Estimates, from a fitted model

# ML-estimated band gap E_g [electron-volts]; ML-estimated α_L [10⁻⁶/K]
Cd$_{0.79}$Mg$_{0.21}$Te 1.9, 4.8
AlBi2O4Cl 2.9, 11.6
Ga2CuAgSe4 1.7, 8.2
LuSc(AlS$_3$)$_2$ 2.7, 10.0
Mg$_{0.08}$Mn$_{0.92}$GeN$_2$ 2.7, 4.9
Na12Cr3InF30 2.8, 23.5
HgH$_6$C$_2$SIN$_{0.92}$O$_{0.08}$ 3.0, 28.2
Tl$_2$Zn$_2$Ir$_4$S$_9$ 0.9, 9.1
Br$_{0.6}$Cl$_{0.4}$ 2.3, 49.4
Ga$_2$Se$_4$Sr [#66] 2.9, 14.4
Ga2GeEu0.25Pb0.75Se6 2.0, 9.7
Ti$_{0.96}$Ge$_{0.04}$O$_2$ 3.2, 7.2
Ba$_3$YGaS$_6$ 3.0, 14.2
Co0.5Fe1.5O3 1.8, 10.0
Cs$_2$AgLuF$_6$ 5.4, 20.3
Na$_2$MgSnS$_4$ [#31] 2.9, 16.0
Y$_{0.7323}$Gd$_{0.0637}$Sc$_{0.199}$Eu$_{0.005}$PO$_4$ 7.1, 5.4
CrBi$_{1.97}$Ce$_{0.03}$I$_2$O$_{11}$ 2.4, 17.3
Cu$_3$La$_8$O$_{17}$Pd$_2$ 1.5, 12.2
Ba(GaTe2)2 1.4, 16.8
CaMn$_2$Gd$_2$As$_4$ 0.51, 14.1
Cs$_2$Si(PSe$_3$)$_2$ 2.1, 29.2
EuSbSeICl2 1.9, 20.8
Cd$_3$W$_{0.2}$Te$_{1.8}$MoO$_{10}$ 3.8, 13.0
GdBiSbClO4 2.2, 13.2
LiCaMg2BeN3 3.3, 11.5
Mg$_5$BaS$_6$ 3.9, 13.7
Ba3Al2N4 2.4, 11.4
ZnC$_{1.94}$O$_{0.06}$Ag$_2$N$_2$ 2.9, 15.9
LiYTe0.2Se1.8 2.4, 17.1
Ca$_2$Sb$_2$S$_3$O$_2$ 2.2, 16.1
BaH2Br2O 5.9, 28.5